Compound & Symmetry & System & Method & Remark & ε(1+/0) − E$_v$ [eV] \\
\hline
KLiWO4 & Cc & Cl on O's site & ML-HSE06 & further charges may be stable & 4.06 \\
BaSr$_3$SiGe$_3$N$_8$ & Cmc2$_1$ & N interstitial & ML-r2SCAN with HSE06 band edges & further charges may be stable & 0.99 \\
Zn$_8$Te$_7$S & P$\bar{4}$2m & Te interstitial & ML-HSE06 & further charges may be stable & 0.26 \\
Mg$_2$GeO$_4$ & Pnma & N replacing O & ML-r2SCAN with HSE06 band edges & further charges may be stable & 1.11 \\
MgGaON & Pca2$_1$ & In replacing Ga & ML-r2SCAN with HSE06 band edges & further charges may be stable & 0.28 \\
W$_2$Re$_2$O$_{13}$ & C2 & Cl replacing O & ML-HSE06 & further charges may be stable & 2.82 \\
P & P-1 & Se on P's site & ML-r2SCAN+rVV10 with HSE06 band edges & further charges may be stable & 1.06 \\
DyMgFeO$_4$ & I4$_1$/a & Zr replacing Dy & ML-r2SCAN with HSE06 band edges & further charges may be stable; 4f levels left out & 3.37 \\
CaScCF & I4$_1$/a & S replacing F & ML-r2SCAN with HSE06 band edges & further charges may be stable & 0.40 \\
Ge(TeO$_3$)$_2$ & P2$_1$/c & H interstitial defect & ML-HSE06 & further charges may be stable & 3.71 \\
Ag$_2$Ga$_2$TeSe$_3$ & C2 & Si replacing Ga & ML-r2SCAN+rVV10 with HSE06 band edges & further charges may be stable & 1.36 \\
Sr$_2$GaAlSe$_5$ & Cmc2$_1$ & Cl replacing Se & ML-r2SCAN+rVV10 with HSE06 band edges & further charges may be stable & 2.21 \\
Ca$_2$LaNbO$_6$ & Pc & F replacing O & ML-r2SCAN with HSE06 band edges & further charges may be stable & 4.31 \\
CaIn$_2$S$_4$ & Fddd & antisite S on the In sublattice & ML-HSE06 & further charges may be stable & 1.26 \\
CdZn$_3$O$_4$ & P$\bar{4}$3m & antisite O on the Cd sublattice & ML-HSE06 & further charges may be stable & 0.94 \\
Mg$_2$GeS$_4$ & Pnma & Sb replacing Ge & ML-HSE06 & further charges may be stable & 2.13 \\
Li$_2$PtO$_3$ & Fddd & antisite O on the Li sublattice & ML-r2SCAN with HSE06 band edges & further charges may be stable & 0.99 \\
GaNbO$_4$ & C2/m & Cl replacing O & ML-HSE06 & further charges may be stable & 4.04 \\
cubic HfW$_2$O$_8$ & - & H interstitial defect & ML-HSE06 & further charges may be stable & 4.03 \\
MgSnP2 & I-42d & Mg vacancy & ML-r2SCAN with HSE06 band edges & further charges may be stable & 0.82 \\
SrZn$_2$Ge$_2$O$_7$ & Cmcm & vacant O site & ML-r2SCAN with HSE06 band edges & further charges may be stable & 1.83 \\
Au$_3$NbS$_4$ & P$\bar{4}$3m & antisite Nb on the Au sublattice & ML-r2SCAN with HSE06 band edges & further charges may be stable & 0.68 \\
Al$_4$Sc$_6$O$_{15}$ & R3 & Sc interstitial & ML-r2SCAN with HSE06 band edges & further charges may be stable & 5.51 \\
stannite-type Cu$_2$CdGeTe$_4$ & - & H interstitial defect & ML-r2SCAN+rVV10 with HSE06 band edges & further charges may be stable & 0.55 \\